Estimates, from a fitted model

# ML-estimated formation enthalpy [eV/atom]; ML-estimated volume per atom V₀ [Å^3]; ML-estimated fusion temperature [K]
F₄RbTl: -2.30 17.2 855
Co₂KO₂: -1.27 14.7 1351
Co₂HO₅P: -1.81 11.0 1214
B₂C₃Co₂Ta₃: -0.51 9.9 2319
Cmcm B₃Y₂: -0.67 14.0 2121
GaPSe₄: -0.41 26 918
FeI₃: -0.30 36 619
Ba₂C₂Cu₂O₉Zn: -1.95 12.8 1320